crystal & space group & case & functional & remark & result \\
\hline
orthorhombic Pb₃O₄(100) deposited on cubic CdTe(110), coincidence cell 2 & - & - & ML-r2SCAN+rVV10 & this method failed a lab check & work of separation 0.49 J/m² \\
Sc3In on ZnS(110) & - & - & ML-DFT-r2SCAN & - & interface energy -2.01 J/m² \\
monoclinic ordered Hf₀.₅Ti₀.₅RhBi & Pm, #6 & carriers: electrons & ML-HSE06 with spin-orbit coupling where it matters, over all directions & - & electron effective mass 0.83 m_e \\
Ba0.5Ca0.5TiO3/PbTiO3 on SrTiO3(001) & - & - & an ML model of a dielectric-dependent hybrid+SOC & this method failed a lab check & hole barrier from the first layer into the second -1.04 eV \\
(001)-oriented monoclinic CrP₂O₇ surface & P2₁, #4 & - & ML-DFT-r2SCAN & - & ionization potential 8.79 eV \\
tetragonal ordered Hf₀.₅Zr₀.₅Pt₂Ga & P4/mmm, #123 & - & ML-DFT-r2SCAN & - & bulk modulus 194 GPa \\
amorphous Y₀.₉Mg₀.₁S₁.₄₅–4H-SiC interface & - & - & ML-r2SCAN with hybrid band edges & a learned potential made the glass; this method failed a lab check & electron barrier -0.10 eV \\
monoclinic Ca₃MgNi & C2/m, #12 & - & ML-DFT-r2SCAN & - & predicted band gap 0.00 eV \\
cubic PtP₂ & Pa-3, #205 & Ge_P defect & ML-DD-RSH-CAM & further charges may be stable & transition level above valence band (0/-1) 0.00 eV \\
CrNb4C2S4 & P2/m & neutral Nb vacancy, Nb-rich & ML-DFT-r2SCAN & - & formation energy 3.33 eV \\
monoclinic GaHf₃N₅ & C2/m, #12 & Hf vacancy migration, ion charge: 3, path: the easiest & ML-r2SCAN on a learned potential's paths & - & migration barrier 2.48 eV \\
P4/mmm TiAlN2(001) [rock salt (100)] on Fm-3m CaO(100) & - & - & ML-r2SCAN+rVV10 with HSE06 band edges & this method failed a lab check & electron barrier 0.66 eV \\
Rh(111) bonded to MgSiN₂(100) & - & - & ML-r2SCAN+rVV10 with HSE06 band edges & - & electron barrier 3.46 eV \\
Ta₃Ti/amorphous HfSiO₄ & - & - & ML-DFT-r2SCAN & a learned potential made the glass; this method failed a lab check & effective work function 4.06 eV \\
tetragonal KEuVO₄ & P4/mmm, #123 & - & ML-DFT-r2SCAN & - & plasma frequency 0.79 eV \\
orthorhombic Cs₃Na₂KSeS₂ & Pmmn, #59 & - & ML-DFT-HSE06 & - & predicted band gap 3.07 eV \\
alpha-Al & - & single rhodium impurity atom & ML-DFT-r2SCAN & - & heat of solution from its element -2.19 eV \\
a-Al₁₅.₈Ti₁₄.₄Si₅.₈O₆₄ & - & - & ML-DFT-HSE06 & a learned potential made the glass & predicted gap with tail states 4.28 eV \\
monoclinic Pd₆CuSn & P2₁/m, #11 & - & ML-DFT-r2SCAN & - & formation energy -0.27 eV/atom \\
monoclinic BaSrPtOF₆ & C2, #5 & - & ML-r2SCAN+U+rVV10 & - & predicted band gap 2.70 eV \\
(2-1-13)-oriented rhombohedral MgMoO₄ surface & R-3, #148 & - & ML-DFT-r2SCAN & - & ionization potential 7.80 eV \\
trigonal CsTa₃O₆(SeO₃)₂ & P-3m1, #164 & Sr_Cs defect & ML-r2SCAN with HSE06 band edges & further charges may be stable & transition level above valence band (+1/0) 4.09 eV \\
NaCuFe2Se2S2 & I-4m2 & - & ML-DFT-r2SCAN & - & bulk modulus 45.1 GPa \\
triclinic AuAlS₂ & P1, #1 & - & ML-r2SCAN and r2SCAN+rVV10 & - & electronic permittivity 5.97 \\
ThSn2O6 & Pca21 & - & an ML model of an optimally tuned hybrid & - & predicted band gap 4.63 eV \\
(100)-oriented orthorhombic Ti₃S surface & Cmc2₁, #36 & - & ML-DFT-PBEsol & - & work function 3.60 eV \\
K15Ga(BF4)Br12Cl3 & R3m & - & ML-DFT-HSE06 & - & predicted band gap 5.09 eV \\
amorphous SiO2/HfO2 with an oxide layer of 75% Gd and 25% Be & - & - & ML-DFT-r2SCAN & a learned potential made the glass; this method failed a lab check; the HfO2 is largely crystalline & threshold shift -0.352 V \\
Tl6In2SbTe4P3S8 & P2/c & - & ML-DFT-r2SCAN & without LO-TO splitting & highest zone-center phonon 508 cm-1 \\
C16H12Cl3NO3 & P-1 & W on H's site & ML-DFT-HSE06 & further charges may be stable & transition level above valence band (+1/0) 1.93 eV \\
hexagonal CdHf₄N₃ & P6₃/mmc, #194 & - & ML-DFT-r2SCAN & - & shear modulus 110 GPa \\
hexagonal CuIn₂AlO₅ & P-6m2, #187 & - & ML-DFT-r2SCAN & - & electron effective mass 0.40 m_e \\